Surrogate-model predictions

{"compound": "tetragonal TeO₂(110)/trigonal La₂O₃(0001)", "method": "ML-predicted r²SCAN+rVV10", "W_sep [J/m2]": 0.9}